Estimated by a model fitted to DFT

One Ag atom in place of a host Hf atom and H at an interstitial site side by side in ferroelectric orthorhombic HfO2 was studied in ML-predicted HSE06 (remark: shallow levels aren't counted), where its (-1/-2) level measured from the valence band maximum equals 1.63 eV.
Within estimated HSE06, a complex of substitutional O on the S site and one Al atom in place of a host Zn atom at nearest-neighbour separation in sphalerite (ZnS) is found to have a E_B (neutral) of 0.2 eV.